Surrogate-model predictions

Compound  Theory  Remark  Work of separation [J/m²]
orthorhombic Ir₂Si(001)/tetragonal NbAs(103)  ML-estimated r2SCAN+rVV10  -  2.68
double perovskite Ca₃WO₆(101̄)/sulvanite-type Cu₃VSe₄(110)  ML-estimated r2SCAN+rVV10  -  1.31
Fd-3m LaRh2(110) on F-43m BeTe(110)  ML-estimated r2SCAN+rVV10  this method failed a lab check: work of separation  1.67
P63/mmc BaAgP(11-20) on Pnma GeSe(100)  ML-estimated r2SCAN+rVV10  -  0.81
bcc V(110)/hexagonal BeO(112̄0)  ML-estimated r2SCAN+rVV10  this method failed a lab check: work of separation  1.52
Fd-3m LiGa(110) on F-43m SiC(110)  ML-estimated r2SCAN+rVV10  this method failed a lab check: work of separation  1.92
Fm-3m Ag(110) on C2/m HgCdO2(11-1)  ML-estimated r2SCAN+rVV10  this method failed a lab check: work of separation  1.2
fcc Pt(110)/cubic Sc₂O₃(110)  ML-estimated r2SCAN+rVV10  this method failed a lab check: work of separation  1.8
cubic Mo₃Ge(100)/half-Heusler LiZnN(100)  ML-estimated r2SCAN+rVV10  this method failed a lab check: work of separation  3.27
Nb(110) on Al-ended LiAlO2(101) (γ-LiAlO2 structure)  ML-estimated r2SCAN+rVV10  this method failed a lab check: a work of adhesion's change between two substrates  2.07
trigonal SrZn₂P₂(101̄1)/tetragonal BiOCl(001)  ML-estimated r2SCAN+rVV10  -  0.48
orthorhombic Nb₃B₄(001)/α-V₃S(110)  ML-estimated r2SCAN+rVV10  -  4.94
1T-PtTe₂(0001)/NaCl-type LuN(100)  ML-estimated r2SCAN+rVV10  this method failed a lab check: work of separation  0.84
Fddd TiSi2(010) on Imm2 Cu2GeTe3(101)  ML-estimated r2SCAN+rVV10  -  1.44
NaCl-type ThSe(100)/L12 HfIr₃(100)  ML-estimated r2SCAN+rVV10  -  3.7
cubic Ir(110)/monoclinic SrGa₄O₇(110)  ML-estimated r2SCAN+rVV10  this method failed a lab check: work of separation  1.9
marcasite-type CuSe₂(101)/pyrite-type RuTe₂(100)  ML-estimated r2SCAN+rVV10  this method failed a lab check: work of separation  1.14
AlB2-type YSi₂(101̄0)/cubic TiN(100)  ML-estimated r2SCAN+rVV10  -  1.34
CsCl-type NdHg(100)/cubic Pd₃Sn(100)  ML-estimated r2SCAN+rVV10  -  3.6
hexagonal Mg(0001)/cubic NbN(100)  ML-estimated r2SCAN+rVV10  -  1.36
cubic Ca(110)/λ-NdBO₃(011)  ML-estimated r2SCAN+rVV10  this method failed a lab check: work of separation  1.43
rhombohedral KLaTe₂(101̄4)/cubic SiC₂N₄(100)  ML-estimated r2SCAN+rVV10  -  0.52
cubic YPt₃(111)/cubic TbHg(110)  ML-estimated r2SCAN+rVV10  -  3.03
orthorhombic ZrPtGe(101)/WC-type ZrTe(112̄0)  ML-estimated r2SCAN+rVV10  -  2.23